LaNiIn2 (space group R3)
functional: ML-r2SCAN meta-GGA
electron-phonon resistivity at 300 K: 84 μΩ cm

BiOCl monolayer contacted by PtTe
functional: ML-r2SCAN+rVV10
unrelaxed W_sep: 0.23 J/m^2

Ba2Al2O5 (space group C2/c)
functional: ML-r2SCAN meta-GGA
valence-band hole effective mass: 5.9 m_e

Ir3Si in contact with a-SiO2
functional: ML-r2SCAN meta-GGA
remark: a learned potential made the glass
rigid work of separation: 0.56 J/m^2

Mg4PdMn3O8 (space group C222)
functional: ML-r2SCAN+U
bulk modulus B: 158 GPa

C15H7NO3 (space group P2_1)
functional: ML-r2SCAN+rVV10
valence-band hole effective mass: 6.4 m_e

LuRuO4 (001) surface (space group Pbcn), from the bulk band edges
functional: ML-HSE06 hybrid DFT
IP: 7.60 eV

V2H on an O-terminated diamond(001) substrate
functional: ML-r2SCAN with HSE06 band edges
remark: this method failed a lab check
n-type Schottky barrier: 3.11 eV

BaV6Ga3Mo3N2 (space group Pmc21)
functional: ML-r2SCAN, quasi-harmonic to first order
mean linear thermal expansion coefficient at 300 K from r2SCAN: 7.9 ppm/°C

YGa12Al3P16 (space group I-43m), (110) surface, from the bulk band edges
functional: ML-r2SCAN+rVV10
IP: 5.53 eV

KCeBr5 (space group C2/c)
functional: ML-HSE06 hybrid DFT
predicted band gap: 2.25 eV

LaAl0.25Sc0.75O3/KTaO3 heterostructure (substrate: PbSnO3(001))
functional: an ML model of a dielectric-dependent hybrid+SOC
remark: this method failed a lab check
valence band offset (LaAl0.25Sc0.75O3 relative to KTaO3): -0.12 eV

Ag2Sn15As12Se4 (001) surface (space group C2/m)
functional: ML-vdW-DF3-opt2
surface energy σ: 0.36 J/m^2

Ag3PTe4 (space group P-43m)
functional: ML-HSE06 hybrid DFT
remark: without LO-TO splitting
highest Γ-point phonon frequency: 287 cm-1

Sr2SiSb4 (space group I-42d)
functional: ML-r2SCAN meta-GGA
shear modulus G: 14.7 GPa

K2SrV4O12 (space group I-4), fluorine-on-oxygen substitution, Δμ at the growth limit of lowest defect ΔH_f
functional: ML-r2SCAN with HSE06 band edges
remark: further charges may be stable
energy of defect formation with the Fermi level at the gap centre: 0.13 eV

MgScTiV4O11 (space group Cmcm)
functional: ML-HSE06 hybrid DFT
predicted band gap: 1.92 eV

Sr3Mo3Ir6O23 (space group C2/c)
functional: ML-r2SCAN meta-GGA
predicted band gap: 0.00 eV

MoNi12Al3 (space group P4/mmm)
functional: ML-r2SCAN meta-GGA
predicted band gap: 0.00 eV

Ag3SrF9 (space group Cc)
functional: ML-HSE06 hybrid DFT
predicted band gap: 1.66 eV

GaAs0.5Sb0.5/In0.4375Al0.5625As heterostructure (substrate: GaAs0.5Sb0.5(001))
functional: ML-HSE06+SOC
remark: this method failed a lab check
valence band offset (GaAs0.5Sb0.5 relative to In0.4375Al0.5625As): 0.69 eV

Mg3Rh4Hf (space group P4/mmm), Rh migration by the interstitial mechanism, path: the easiest
functional: ML-r2SCAN on a learned potential's paths
migration barrier: 0.17 eV

CaZr2WO8 (space group I-42m)
functional: ML-r2SCAN meta-GGA
bulk modulus B: 150 GPa

I4/mcm RbN3(101) on P4/nmm SnO(001)
functional: ML-r2SCAN+rVV10
remark: this method failed a lab check
work of separation: 0.20 J/m^2